Estimated by a model fitted to DFT

estimated HSE06 run on m-HfO2, substitutional Mn on the Hf site next to substitutional Cd on the Hf site (remark: shallow levels aren't counted) finished: donor level (0/1+) above Ev = 0.8 eV
surrogate HSE06 run on beta-Ga2O3 (C2/m), Mg on Ga's site next to interstitial N (remark: shallow levels aren't counted) finished: double donor level (1+/2+) above Ev = 0.44 eV
ML-estimated HSE06 run on α-quartz SiO2 (P3221), substitutional P on the Si site next to substitutional Lu on the Si site (remark: shallow levels aren't counted) finished: donor level (0/1+) above Ev = 1.04 eV
ML-HSE06 run on corundum (Al2O3), Ni interstitial next to substitutional Ca on the Al site (remark: shallow levels aren't counted) finished: triple donor level (2+/3+) above Ev = 0.38 eV
ML-HSE06 run on bixbyite In2O3, substitutional Ga on the O site next to substitutional Al on the In site (remark: shallow levels aren't counted) finished: transition level (1+/3+) above Ev = 2.03 eV
surrogate HSE06 run on 4H-SiC, F interstitial next to substitutional Cr on the Si site (remark: shallow levels aren't counted) finished: double acceptor level (2−/1−) above Ev = 2.87 eV
ML-HSE06 run on α-GaN, substitutional Y on the Ga site next to substitutional Cd on the Ga site (remark: shallow levels aren't counted) finished: acceptor level (1−/0) above Ev = 0.5 eV
ML-estimated HSE06 run on ZB GaAs, F interstitial next to substitutional W on the Ga site (remark: shallow levels aren't counted) finished: acceptor level (1−/0) above Ev = 1.28 eV
ML-HSE06 run on 2H-MoS2, H interstitial next to substitutional Ca on the Mo site (remark: shallow levels aren't counted) finished: acceptor level (1−/0) above Ev = 0.22 eV
ML-predicted HSE06 run on cubic BN, substitutional Mg on the B site next to substitutional Li on the B site (remark: shallow levels aren't counted) finished: donor level (0/1+) above Ev = 0.31 eV
ML-predicted HSE06 run on m-ZrO2, substitutional Sn on the Zr site next to substitutional Ba on the Zr site (remark: shallow levels aren't counted) finished: transition level (4−/2−) above Ev = 4.59 eV
ML-estimated HSE06 run on C-type Sc2O3, Mn interstitial next to substitutional Ge on the Sc site (remark: shallow levels aren't counted) finished: double acceptor level (2−/1−) above Ev = 5.03 eV